Rough figures, taken from calculations and perturbed at random.

The approximate PBE0 prediction for the (+/0) level relative to the valence band maximum of a complex of Li on the Be site and B on the Be site in bromellite (BeO) is 0.7 eV.
For trigonal Si3N4(10-10)/ScAuSn(110), approximate r2SCAN+rVV10 with HSE06 band edges gives the conduction band offset E_c(film) − E_c(substrate) as about 3.66 eV.
The approximate HSE06 data give the (2+/+) level relative to the valence band maximum for a complex of a N interstitial defect and Ti on the Hf site in monoclinic HfO2 (remark: Ti_Hf–N_i can rearrange into a lower defect) as about 1.90 eV.
Approximate r2SCAN+rVV10 with HSE06 band edges puts the conduction band offset E_c(film) − E_c(substrate) for BaMg2Sb2(0001)/BaZrN2(001) at 0.18 eV.
For reference, the approximate r2SCAN energy of the lowest-lying structure found with net charge -2 and pair distance 4.48 Å, referenced to the closest pair for a complex of N on the O site and Al on the Hf site in monoclinic HfZrO4 (Pc, chemically ordered alloy) is -0.05 eV.
Note on a complex of a vacancy on the Zr sublattice and a vacancy on the O sublattice in monoclinic ZrO2: energy of the lowest-lying structure found with net charge -2 and pair distance 3.75 Å, referenced to the closest pair with approximate r2SCAN is 2.14 eV.
Next is vacancy-assisted diffusion of substitutional Mn on Rh sites in cubic Rh (Fm-3m, fcc), where approximate r2SCAN puts the diffusion activation energy Q at about 3.8 eV.
Note on Hg0.5Zn0.5S0.0625Se0.9375/Zn0.375Mg0.625Se on InP(001): valence band offset E_v(first layer) − E_v(second layer) with approximate HSE06 + spin-orbit coupling is about 0.6 eV.
